Machine-learning estimates, not calculations

Formula  Space group  Case  Theory  Result
bixbyite diindium trioxide  #206  Mg–Sc complex (Mg_{In}–Sc_{In})  ML-estimated HSE  association energy for neutral pair from neutral constituents (positive = bound) 0.18 eV
4H-carborundum  -  N–Na complex (N_{C}–Na_{i})  surrogate HSE  association energy for N_{C}^{+1} + Na_{i}^{+1} + 2 e⁻ ⇌ (N_{C}–Na_{i})^{0} (positive = bound) 0.45 eV
zinc-blende gallium monoarsenide  #216  Al–F complex (Al_{Ga}–F_{i})  estimated HSE  association energy for neutral pair from neutral constituents (positive = bound) 0.25 eV
monoclinic HfO2  P21/c  Cu on Hf's site next to interstitial F  ML-predicted HSE  association energy for Cu_{Hf}^{-1} + F_{i}^{-1} ⇌ (Cu_{Hf}–F_{i})^{-2} (positive = bound) 0.98 eV